Predictions of a model fitted to DFT for materials that may not exist (not first-principles results):

| formula | functional | Schottky barrier height for electrons [eV] |
|---|---|---|
| CuAu(101) on MgCO3(10−14) (calcite structure) | ML-r2SCAN+rVV10 with HSE06 band edges | 3.1 |
| Pb(111) on AlF3(10−10) (rhombohedral trifluoride structure) | ML-r2SCAN+rVV10 with HSE06 band edges | 1.6 |
| Sr-terminated orthorhombic perovskite-type SrZrO$_{3}$(010) covered by Pt$_{3}$Sn(111) | ML-r2SCAN+rVV10 with HSE06 band edges | 2.4 |
| BaO-terminated cubic perovskite-type BaSnO$_{3}$(001) covered by Fe(110) | ML-r2SCAN+rVV10 with HSE06 band edges | -0.6 |
| B-type pentoxide-type Nb$_{2}$O$_{5}$(100) covered by Cu$_{3}$Au(111) | ML-r2SCAN+rVV10 with HSE06 band edges | 0.3 |
| Hf-terminated orthorhombic perovskite-type SrHfO$_{3}$(101) covered by Cu$_{3}$Au(111) | ML-r2SCAN+rVV10 with HSE06 band edges | 2.8 |
| Cr(110) on YF3(001) (β-YF3 structure) | ML-r2SCAN+rVV10 with HSE06 band edges | 3.6 |
| Cd(0001) on Sr-ended SrHfO3(101) (orthorhombic perovskite structure) | ML-r2SCAN+rVV10 with HSE06 band edges | 2.7 |
| scheelite-type SrMoO$_{4}$(112) covered by Au(111) | ML-r2SCAN+rVV10 with HSE06 band edges | 1.9 |
| Ti-terminated tetragonal perovskite-type PbTiO$_{3}$(100) covered by Ta(110) | ML-r2SCAN+rVV10 with HSE06 band edges | 0.3 |
| Rh(001) on SrF2(111) (fluorite structure) | ML-r2SCAN+rVV10 with HSE06 band edges | 3.8 |
| B-type pentoxide-type Nb$_{2}$O$_{5}$(100) covered by RuAl(110) | ML-r2SCAN+rVV10 with HSE06 band edges | 0.6 |
| wurtzite-type BeO(10$\bar{1}$0) covered by Mo(110) | ML-r2SCAN+rVV10 with HSE06 band edges | 5.1 |
| thortveitite-type Y$_{2}$Si$_{2}$O$_{7}$(110) covered by Bi(0001) | ML-r2SCAN+rVV10 with HSE06 band edges | 3.1 |
| Pt(001) on LaAlO3(10−14) (rhombohedral perovskite structure) | ML-r2SCAN+rVV10 with HSE06 band edges | 2.4 |
| zinc blende-type BP(110) covered by Ni(001) | ML-r2SCAN+rVV10 with HSE06 band edges | 1.4 |
| Zr-terminated orthorhombic perovskite-type SrZrO$_{3}$(101) covered by Fe(110) | ML-r2SCAN+rVV10 with HSE06 band edges | 1.8 |
| orthorhombic perovskite-type NaTaO$_{3}$(001) covered by CuPd(110) | ML-r2SCAN+rVV10 with HSE06 band edges | 0.6 |
| rutile-type SnO$_{2}$(100) covered by Rh(111) | ML-r2SCAN+rVV10 with HSE06 band edges | 0.2 |
| Pd(111) on MgSiN2(010) (β-NaFeO2 structure) | ML-r2SCAN+rVV10 with HSE06 band edges | 3.3 |
| B-type pentoxide-type Ta$_{2}$O$_{5}$(100) covered by Zn(0001) | ML-r2SCAN+rVV10 with HSE06 band edges | 0.4 |
| SnO2-terminated cubic perovskite-type BaSnO$_{3}$(001) covered by Nb(110) | ML-r2SCAN+rVV10 with HSE06 band edges | -0.7 |
| orthorhombic perovskite-type YAlO$_{3}$(001) covered by RuAl(110) | ML-r2SCAN+rVV10 with HSE06 band edges | 3.5 |
| K2NiF4-type Sr$_{2}$TiO$_{4}$(001) covered by Ir(111) | ML-r2SCAN+rVV10 with HSE06 band edges | 1.3 |